Estimated by a model fitted to DFT

TiAl (001) [P4/mmm]/BaAl2O4 (0001) [P6322] junction
functional: surrogate r2SCAN+rVV10
remark: this method failed a lab check: work of separation
work of separation: 2.06 J/m²

Nb3Te (111) [Pm-3n]/ZnS (111)A [F-43m] junction
functional: surrogate r2SCAN+rVV10
remark: this method failed a lab check: work of separation
work of separation: 2.26 J/m²

BaSe (100) [Fm-3m]/GeTe (11-20) [R3m] junction
functional: surrogate r2SCAN+rVV10
work of separation: 0.42 J/m²

Sn (100) [I41/amd]/K2SiF6 (110) [Fm-3m] junction
functional: surrogate r2SCAN+rVV10
remark: this method failed a lab check: work of separation
work of separation: 0.19 J/m²

film of Be (0001) on BaO-terminated BaSnO3 (001)
functional: surrogate r2SCAN+rVV10
remark: this method failed a lab check: a work of adhesion's change between two substrates
work of separation: 0.78 J/m²

Mo2B (001) [I4/mcm]/PtS (101) [P42/mmc] junction
functional: surrogate r2SCAN+rVV10
remark: this method failed a lab check: work of separation
work of separation: 3.42 J/m²

ZrMo2O8 (20-1) [C2/c]/Bi2O2Se (101) [I4/mmm] junction
functional: surrogate r2SCAN+rVV10
work of separation: 0.45 J/m²

Zn(0001) on B-ended TaB2(0001) (aluminium diboride structure)
functional: surrogate r2SCAN+rVV10
remark: this method has passed no lab check, and failed one on pairs that react
work of separation: 1.61 J/m²